1. MnRuO4 (Pbcn): ML-r²SCAN+rVV10 incompressibility 213 GPa